Properties predicted by machine learning for materials that may not exist (not first-principles results):

The (110) surface of SnSiO4 [I41/amd] (from the bulk band edges) was studied in ML-DFT (r2SCAN), where its electron affinity equals 5.4 eV.
a monoclinic LaRbSe<sub>4</sub>Si(0 1 0) slab [#14] (from the bulk band edges) was studied in ML-hybrid DFT (HSE06), where its electron affinity equals 2.8 eV.
a tetragonal cadmium beryllium telluride Cd<sub>4</sub>BeTe<sub>5</sub>(1 0 2) slab [#82] (from the bulk band edges) was studied in ML-DFT (r2SCAN), where its electron affinity equals 3.9 eV.
Within ML-DFT (r2SCAN), a rhombohedral Ga<sub>2</sub>O<sub>7</sub>Sb<sub>2</sub>Sr(0001) slab [#155] (from the bulk band edges) is found to have an electron affinity of 1.3 eV.
Within ML-hybrid DFT (HSE06), a (001)-oriented surface of tetragonal LiAl₂AsS₂ [I-4m2] (from the bulk band edges) is found to have an electron affinity of 1.8 eV.
Within ML-DFT (r2SCAN), a monoclinic N<sub>4</sub>Si<sub>2</sub>Zr(1 0 0) slab [#14] (from the bulk band edges) is found to have an electron affinity of 2.9 eV.
The (010) surface of KSbS2 [Cc] (from the bulk band edges) was studied in ML-hybrid DFT (HSE06), where its electron affinity equals 2.6 eV.
a monoclinic CuO<sub>7</sub>P<sub>2</sub>Sr(1 0 0) slab [#14] (from the bulk band edges) was studied in ML-hybrid DFT (HSE06), where its electron affinity equals 3.3 eV.
The (10-1) surface of Y35BiMo6O72 [P1] (from the bulk band edges) was studied in ML-hybrid DFT (HSE06), where its electron affinity equals 3.1 eV.
a hexagonal radium manganese oxide RaMnO<sub>3</sub>(11-20) slab [#194] (from the bulk band edges) was studied in ML-r2SCAN+U, where its electron affinity equals 3.3 eV.
Within ML-DFT (r2SCAN), a monoclinic As<sub>2</sub>K<sub>3</sub>LaO<sub>8</sub>(1 0 0) slab [#4] (from the bulk band edges) is found to have an electron affinity of 0.5 eV.
Within ML-r2SCAN+rVV10, a cubic ordered Mg<sub>0.25</sub>Hg<sub>0.75</sub>S(1 1 0) slab [#215] (from the bulk band edges) is found to have an electron affinity of 5.4 eV.
Within ML-hybrid DFT (HSE06), a triclinic CoCu<sub>4</sub>Ge<sub>2</sub>S<sub>7</sub>(1 -1 0) slab [#1] (from the bulk band edges) is found to have an electron affinity of 4.6 eV.
a monoclinic As<sub>2</sub>NaNbO<sub>8</sub>(1 0 1) slab [#12] (from the bulk band edges) was studied in ML-DFT (r2SCAN), where its electron affinity equals 5.4 eV.
The (2-11) surface of BaAuFeF6 [P-1] (from the bulk band edges) was studied in ML-DFT (r2SCAN), where its electron affinity equals 4.8 eV.
Within ML-hybrid DFT (HSE06), a monoclinic Cd<sub>2</sub>O<sub>5</sub>S(0 0 1) slab [#12] (from the bulk band edges) is found to have an electron affinity of 4.6 eV.